ML estimates for possibly hypothetical materials (not calculations).

ML-r2SCAN meta-GGA run on MgTe6O13 [R-3] finished: estimated E_gap = 3.5 eV
ML-r2SCAN+rVV10 run on Cs3YIn2Hg12Au2 [R3m] finished: estimated E_gap = 0.0 eV
ML-r2SCAN meta-GGA run on HgY2Cu3S5 [P21, no. 4] finished: estimated E_gap = 0.0 eV
ML-r2SCAN meta-GGA run on Mo2Mn3Ni [P63/mmc, no. 194] finished: estimated E_gap = 0.0 eV